Machine-learning estimates, not calculations

According to ML-estimated r2SCAN+rVV10, a fcc Cu (100)/fcc Ac (100) junction has a work of separation (WoS) of 2.33 J m-2.

At the ML-estimated r2SCAN+rVV10 level, a tetragonal W5Si3 (101)/cubic LaRu2 (111) junction shows a work of separation (WoS) of 3.7 J m-2.

At the ML-estimated r2SCAN+rVV10 level, P63/mmc ZrNi3(0001) on R-3m RbLaSe2(0001) (remark: this method failed a lab check: work of separation) shows a work of separation (WoS) of 0.35 J m-2.

At the ML-estimated r2SCAN+rVV10 level, Au(001) on CaMoO4(112) (scheelite structure) (remark: this method failed a lab check: a work of adhesion's change between two substrates) shows an interfacial cleavage energy of 0.59 J m-2.

According to ML-estimated r2SCAN+rVV10, ZnTiO3 (10−14) with a CuAu (101) overlayer (remark: this method failed a lab check: a work of adhesion's change between two substrates) has an interfacial cleavage energy of 1.02 J m-2.

According to ML-estimated r2SCAN+rVV10, a rhombohedral Sb (0001)/orthorhombic Y3TaO7 (110) junction (remark: this method failed a lab check: work of separation) has a work of separation (WoS) of 0.4 J m-2.

At the ML-estimated r2SCAN+rVV10 level, a cubic Li2S (110)/cubic CaSe (100) junction shows a work of separation (WoS) of 0.37 J m-2.

At the ML-estimated r2SCAN+rVV10 level, a hexagonal Yb3Si5 (10-11)/C15 MgCu2 (110) junction shows a work of separation (WoS) of 2.32 J m-2.